Surrogate-model predictions

ZnTe (F-43m), interstitial C (C_i) diffusion, zinc-blende, neutral by surrogate r2SCAN → migration barrier 0.64 eV
InGaZnO4 (P2/m), interstitial Ta (Ta_i) diffusion, ordered crystalline, +3 charge state by surrogate r2SCAN → migration barrier 1.11 eV
BN (F-43m), C on N's site next to F on N's site by surrogate HSE06 → binding energy E_b for Fermi level at the valence band maximum (positive = bound) 0.64 eV
bixbyite In2O3, (I_O + Fe_In) complex by ML-HSE06 (remark: shallow levels aren't counted) → (+3/+1) level relative to the valence band maximum 0.68 eV
zinc-blende CdTe, (La_Cd + C_Te) complex by ML-predicted HSE06 → binding energy E_b for Fermi level in the middle of the gap (positive = bound) 1 eV
TiN (Fm-3m), interstitial He (He_i) diffusion, rock-salt by ML-r2SCAN → migration barrier 0.69 eV
Si-I, (Li_i + Pd_Si) complex by ML-estimated HSE06 (remark: shallow levels aren't counted) → (+1/0) level relative to the valence band maximum 0.49 eV
CaF2 (Fm-3m), interstitial Si (Si_i) diffusion, fluorite-type, neutral by ML-predicted r2SCAN → migration barrier 0.89 eV
wurtzite AlN (P63mc), Zn on Al's site next to interstitial N by ML-predicted HSE06 → binding energy E_b for Zn_Al^{-1} + N_i^{+1} ⇌ (Zn_Al-N_i)^{0} (positive = bound) 1.08 eV
LaAlO3 (R-3c), interstitial S (S_i) diffusion, rhombohedral, -2 charge state by ML-HSE06 → migration barrier 1.42 eV
Al2O3 (R-3c), As migration by the vacancy mechanism, corundum, on O's site, paired with a vacancy of O, charge +3 by estimated r2SCAN → migration barrier 2.69 eV
HfZrO4 (Pc), (Te_O + Fe_Hf) complex, long-range-ordered alloy by ML-predicted HSE06 → binding energy E_b for neutral pair from neutral constituents (positive = bound) 2.19 eV
2H-WSe2, (F_Se + As_W) complex by ML-predicted HSE06 (remark: shallow levels aren't counted) → (0/-1) level relative to the valence band maximum 1.36 eV
α-SnO (P4/nmm), (Cu_i + N_O) complex by ML-HSE06 → binding energy E_b for N_O^{-1} + Cu_i^{+1} ⇌ (N_O-Cu_i)^{0} (positive = bound) 0.55 eV
zinc-blende AlAs, (F_i + Te_As) complex by ML-predicted HSE06 (remark: shallow levels aren't counted) → (+2/0) level relative to the valence band maximum 0.14 eV
zircon (ZrSiO4), (Cl_i + Hf_Zr) complex by estimated HSE06 → binding energy E_b for Hf_Zr^{-1} + Cl_i^{-1} ⇌ (Hf_Zr-Cl_i)^{-2} (positive = bound) 0.24 eV
beta-Si3N4, (Mn_Si + C_N) complex by ML-HSE06 (remark: shallow levels aren't counted) → (-1/-2) level relative to the valence band maximum 3.29 eV
monoclinic Ga2O3, (Sn_Ga + Na_Ga) complex by estimated HSE06 → binding energy E_b for Fermi level in the middle of the gap (positive = bound) 0.87 eV
HfO2 (Pca21), Te migration by the interstitial mechanism, polar orthorhombic, charge +6 by ML-predicted r2SCAN → migration barrier 2.73 eV
bixbyite Y2O3, (Sn_Y + Lu_Y) complex by surrogate HSE06 → binding energy E_b for Fermi level at the conduction band minimum (positive = bound) 0.01 eV
MgO (Fm-3m), F on O's site next to interstitial Li by ML-estimated HSE06 → binding energy E_b for Fermi level at the conduction band minimum (positive = bound) 0.33 eV
α-quartz SiO2, (V_O + Sn_Si) complex by estimated HSE06 (remark: shallow levels aren't counted) → (+2/0) level relative to the valence band maximum 2.13 eV
Ge (Fd-3m), interstitial Hf (Hf_i) diffusion, diamond-cubic, neutral by estimated HSE06 → migration barrier 1.77 eV
4H-SiC (P63mc), (Si_C + Mg_Si) complex by ML-estimated HSE06 (remark: shallow levels aren't counted) → (+2/0) level relative to the valence band maximum 0.92 eV